Estimated by a model fitted to DFT

{"compound": "C", "space_group": "Fd-3m", "system": "Lu on C's site next to interstitial Ni", "method": "estimated HSE06", "binding energy (positive if they attract) (Lu_C(0) + Ni_i(+1) → Lu_C–Ni_i(+1)) [eV]": 2.67}
{"compound": "diamond-cubic Ge", "system": "antimony replacing a germanium atom beside carbon at a germanium site", "method": "ML-predicted HSE06", "binding energy (positive if they attract) (between neutral defects) [eV]": 0.06}
{"compound": "baddeleyite (ZrO2)", "system": "substitutional La on the Zr site directly beside a single N interstitial", "method": "estimated HSE06", "complex binding energy for total charge +2 [eV]": 1.09}
{"compound": "silicon", "system": "interstitial Cu next to interstitial Cu", "method": "ML-predicted HSE06", "binding energy (positive if they attract) (Cu_i(+1) + Cu_i(+1) → Cu_i–Cu_i(+2)) [eV]": -0.21}
{"compound": "monoclinic HfO2", "system": "B on Hf's site next to Se on O's site", "method": "estimated HSE06", "binding energy (positive if they attract) (between neutral defects) [eV]": 3.05}
{"compound": "wurtzite GaN", "system": "H at an interstitial site directly beside the As-on-Ga substitution", "method": "estimated HSE06", "binding energy with pair and constituents neutral [eV]": 1.49}
{"compound": "cubic Sc2O3", "system": "nearest-neighbour pair of Si substituting for Sc and a single Li interstitial", "method": "surrogate HSE06", "binding energy for E_F pinned at mid-gap [eV]": 0.27}
{"compound": "ceria (CeO2)", "system": "extra, interstitial copper atom beside calcium replacing a cerium atom", "method": "ML-estimated HSE06", "neutral complex dissociation energy [eV]": 4.52}
{"compound": "β-Ga2O3", "system": "Mg_Ga-Te_O complex", "method": "estimated HSE06", "binding energy for Mg_Ga(-1) + Te_O(+2) → Mg_Ga–Te_O(+1) [eV]": 1.18}
{"compound": "β-Si3N4", "system": "Ag_Si substitutional defect with one P atom in place of a host N atom as its nearest neighbour", "method": "ML-predicted HSE06", "energy gain upon Ag_Si(-1) + P_N(0) → Ag_Si–P_N(-1) [eV]": 2.34}
{"compound": "orthorhombic Si2N2O", "system": "complex of a N_O substitution and Sc substituting for Si", "method": "ML-predicted HSE06", "complex binding energy, N_O(+1) + Sc_Si(+1) → N_O–Sc_Si(+2) [eV]": 2.1}
{"compound": "zinc-blende SiC", "system": "complex of substitutional Cl on the C site and Nb occupying one Si site at nearest-neighbour separation", "method": "ML-HSE06", "fixed-charge binding energy for Cl_C(+3) + Nb_Si(+1) → Cl_C–Nb_Si(+4) [eV]": -0.73}
{"compound": "alpha-Al2O3", "space_group": "R-3c", "system": "nearest-neighbour configuration of Co at an interstitial site and Ta occupying one Al site", "method": "ML-HSE06", "binding energy for Ta_Al(+2) + Co_i(+3) → Ta_Al–Co_i(+5) [eV]": -2.15}
{"compound": "2H-MoS2", "system": "1NN complex of the Ti_Mo substitutional defect with the Zn-on-Mo substitution", "method": "estimated HSE06", "binding energy (positive if they attract) (between neutral defects) [eV]": 0.49}
{"compound": "cuprite Cu2O", "system": "Y on Cu's site next to interstitial Mn", "method": "surrogate HSE06", "energy lowering upon pairing, Y_Cu(+1) + Mn_i(+1) → Y_Cu–Mn_i(+2) [eV]": 0.05}
{"compound": "zinc-blende GaP", "system": "Ca_Ga-Lu_Ga complex", "method": "estimated HSE06", "fixed-charge binding energy (q = -1) [eV]": -0.06}
{"compound": "rhombohedral LaAlO3", "system": "1NN complex of La on the Al sublattice with an extra Cu atom between lattice sites", "method": "ML-estimated HSE06", "binding energy of the pair in charge state +3 [eV]": 0.43}
{"compound": "quartz (SiO2)", "space_group": "P3221", "system": "Ge on the Si site next to an Y_Si substitution", "method": "surrogate HSE06", "binding energy of the pair in charge state +2 [eV]": 0.28}
{"compound": "h-BN", "system": "Fe_B-V_N pair", "method": "ML-predicted HSE06", "binding energy (positive if they attract) (Fe_B(0) + v_N(+1) → Fe_B–v_N(+1)) [eV]": 2.64}
{"compound": "wurtzite AlN", "system": "nearest-neighbor pair of Zr on the Al site and Cl in place of one N atom", "method": "ML-predicted HSE06", "defect-pair binding energy for Cl_N(0) + Zr_Al(0) → Cl_N–Zr_Al(0) [eV]": 1.35}
{"compound": "HfZrO4", "space_group": "Pc", "system": "Fe_Hf-V_Zr pair, an ordered alloy", "method": "ML-estimated HSE06", "fixed-charge binding energy for Fe_Hf(-1) + v_Zr(-4) → Fe_Hf–v_Zr(-5) [eV]": -0.35}
{"compound": "α-quartz GeO2", "space_group": "P3121", "system": "Na_Ge-V_Ge complex", "method": "surrogate HSE06", "binding energy when E_F lies at the host's own trapped hole's level [eV]": 3.36}
{"compound": "α-SnO", "space_group": "P4/nmm", "system": "C_O-Ga_O complex", "method": "estimated HSE06", "binding energy (positive if they attract) (C_O(0) + Ga_O(+3) → C_O–Ga_O(+3)) [eV]": 1.4}
{"compound": "zinc-blende InP", "system": "Se on the P sublattice with substitutional Ta on the In site as its nearest neighbour", "method": "ML-estimated HSE06", "binding energy (positive if they attract) (between neutral defects) [eV]": 0.3}
{"compound": "CaF2", "space_group": "Fm-3m", "system": "Ta on Ca's site next to interstitial Na", "method": "estimated HSE06", "charge-neutral pair binding energy [eV]": 1.79}
{"compound": "tetragonal SrTiO3", "system": "nearest-neighbor pair of In in place of one Sr atom and substitutional Hf on the Sr sublattice", "method": "ML-estimated HSE06", "charge-neutral pair binding energy [eV]": 0.01}
{"compound": "zinc-blende ZnSe", "system": "extra, interstitial lithium atom beside fluorine on the selenium site", "method": "estimated HSE06", "neutral complex dissociation energy [eV]": 1.15}
{"compound": "zinc-blende CdTe", "space_group": "F-43m", "system": "Ge at a site normally held by Cd in the first coordination shell of the Cl interstitial", "method": "ML-HSE06", "complex binding energy with E_F at the valence band's top [eV]": -0.26}
{"compound": "hexagonal La2O3", "space_group": "P-3m1", "system": "single Se atom replacing O adjacent to Sr substituting for La", "method": "surrogate HSE06", "binding energy for Se_O(+4) + Sr_La(-1) → Se_O–Sr_La(+3) [eV]": 1.04}